Approximate values from a learned model for materials that may not exist

Calculations on MgCaO$_{2}$ [P4/mmm] with ML-DFT-r2SCAN yield an electron effective mass along c of 0.37 m_e. With ML-r²SCAN+rVV10, we obtain for Ba3TeSe4S [P21] an electron effective mass along c of 0.54 m_e. With ML-DFT-r2SCAN, we obtain for ThCs$_{3}$F$_{7}$ [Cmcm] an electron effective mass along c of 0.58 m_e. With ML-DFT-r2SCAN, we obtain for Zn2AlSiPSe4 [C2221] an electron effective mass along c of 0.47 m_e. Calculations on SnCdCs$_{2}$Te$_{4}$ [I-42m] with ML-r²SCAN+rVV10 yield an electron effective mass along c of 0.34 m_e. Calculations on Sn$_{3}$TlSc$_{3}$Cs$_{2}$Br$_{18}$ [P-1] with ML-r²SCAN+rVV10 yield an electron effective mass along c of 5.1 m_e. With ML-r²SCAN+rVV10, we obtain for Ba3Ta2Te8 [R-3m] an electron effective mass along c of 1.07 m_e. With ML-r²SCAN+rVV10, we obtain for Li2Tl2GeSe4 [Fmm2] an electron effective mass along c of 0.38 m_e. Calculations on FeMn$_{4}$TiO$_{11}$ [I-4] with ML-r²SCAN+U yield an electron effective mass along c of 3.6 m_e. With ML-DFT-r2SCAN, we obtain for TcFeLi$_{3}$N$_{3}$ [R-3] an electron effective mass along c of 2.43 m_e. Calculations on HfAg$_{2}$Fr$_{2}$Se$_{4}$ [C222] with ML-r²SCAN+rVV10 yield an electron effective mass along c of 0.37 m_e. Calculations on ordered Mg$_{0.5}$Hg$_{0.5}$F$_{3}$ [P6$_{3}$mc] with ML-DFT-r2SCAN yield an electron effective mass along c of 4.6 m_e.